Estimated by a model fitted to DFT

We ran ML-r2SCAN+rVV10 on In(101) on Si2N2O(110) (sinoite structure) (remark: this method failed its lab check) and found that its reversible work per unit area to separate the interface into two free surfaces is 1.1 J/m2.
When orthorhombic NiGe(101) on a cubic ZnS(111)B substrate is calculated with ML-r2SCAN+rVV10 (remark: this method failed a lab check: work of separation), the work per unit area to separate the interface into two free surfaces is 1.2 J/m2.
We ran ML-r2SCAN+rVV10 on cubic SrO(100) on a cubic CuCl(100) substrate and found that its work per unit area to separate the interface into two free surfaces is 0.9 J/m2.
When cubic LaCd(100) on a cubic CaS(100) substrate is calculated with ML-r2SCAN+rVV10 (remark: this method failed a lab check: work of separation), the work per unit area to separate the interface into two free surfaces is 1.2 J/m2.
When monoclinic ScTaO4(110) on a rhombohedral LaAlO3(11-20) substrate is calculated with ML-r2SCAN+rVV10, the work per unit area to separate the interface into two free surfaces is 2.2 J/m2.
We ran ML-r2SCAN+rVV10 on hexagonal LaCu2(10-10) on an orthorhombic Ag2GeO3(010) substrate (remark: this method failed a lab check: work of separation) and found that its work per unit area to separate the interface into two free surfaces is 3.4 J/m2.
We ran ML-r2SCAN+rVV10 on C15 MgCu2(110) on a trirutile MgTa2O6(101) substrate (remark: this method failed a lab check: work of separation) and found that its work per unit area to separate the interface into two free surfaces is 1 J/m2.
When cubic BaSnO3(100) on a TiO2(100) [P4_2/mnm] substrate is calculated with ML-r2SCAN+rVV10, the work per unit area to separate the interface into two free surfaces is 1.6 J/m2.
When fcc Al(111) on a trirutile Bi2MgO6(101) substrate is calculated with ML-r2SCAN+rVV10 (remark: this method failed a lab check: work of separation), the work per unit area to separate the interface into two free surfaces is 8.4 J/m2.
When bcc V(110) on a columbite MgNb2O6(100) substrate is calculated with ML-r2SCAN+rVV10 (remark: this method failed a lab check: work of separation), the work per unit area to separate the interface into two free surfaces is 2.7 J/m2.
When I4/mcm Co2B(110) on P63/mmc Lu(0001) is calculated with ML-r2SCAN+rVV10, the work per unit area to separate the interface into two free surfaces is 4.5 J/m2.
When Pm-3m FeNi3(111) on I4/m Ba2CaWO6(110) is calculated with ML-r2SCAN+rVV10 (remark: this method failed a lab check: work of separation), the work per unit area to separate the interface into two free surfaces is 1.3 J/m2.
We ran ML-r2SCAN+rVV10 on Fm-3m PrN(100) on F-43m CuCl(100) and found that its work per unit area to separate the interface into two free surfaces is 1.2 J/m2.
When Fm-3m Ag(111) on Cmcm CaAg(001) is calculated with ML-r2SCAN+rVV10, the work per unit area to separate the interface into two free surfaces is 1.9 J/m2.
When orthorhombic Y4C5(010) on a L12 VIr3(100) substrate is calculated with ML-r2SCAN+rVV10, the work per unit area to separate the interface into two free surfaces is 4.3 J/m2.
When fcc Ag(110) on a cubic Sr3SnO(100) substrate is calculated with ML-r2SCAN+rVV10, the work per unit area to separate the interface into two free surfaces is 1.6 J/m2.
We ran ML-r2SCAN+rVV10 on Pt3Sn(111) bonded to Ti-ended TiB2(0001) (remark: this method has passed no lab check, and failed one on pairs that react) and found that its reversible work per unit area to separate the interface into two free surfaces is 5.2 J/m2.
We ran ML-r2SCAN+rVV10 on Ga(010) on MoSi2(101) (molybdenum disilicide structure) (remark: this method has passed no lab check, and failed one on pairs that react) and found that its reversible work per unit area to separate the interface into two free surfaces is 2.3 J/m2.
When tetragonal Sn(110) on a hexagonal TaB2(0001) substrate is calculated with ML-r2SCAN+rVV10, the work per unit area to separate the interface into two free surfaces is 3.1 J/m2.
When hexagonal Nb3S4(11-20) on an AuCu3-type TmIn3(100) substrate is calculated with ML-r2SCAN+rVV10, the work per unit area to separate the interface into two free surfaces is 1.4 J/m2.
When PbFCl-type CaHBr(001) on a cubic CdTe(110) substrate is calculated with ML-r2SCAN+rVV10, the work per unit area to separate the interface into two free surfaces is 0.2 J/m2.
We ran ML-r2SCAN+rVV10 on cubic Ir(110) on a fluorite-type HgF2(110) substrate (remark: this method failed a lab check: work of separation) and found that its work per unit area to separate the interface into two free surfaces is 2.3 J/m2.
We ran ML-r2SCAN+rVV10 on bcc Cs(110) on a cubic ScPd3(100) substrate and found that its work per unit area to separate the interface into two free surfaces is 1.2 J/m2.
We ran ML-r2SCAN+rVV10 on Pd(001) bonded to CaWO4(001) (remark: this method failed a lab check: a work of adhesion's change between two substrates) and found that its reversible work per unit area to separate the interface into two free surfaces is 0.8 J/m2.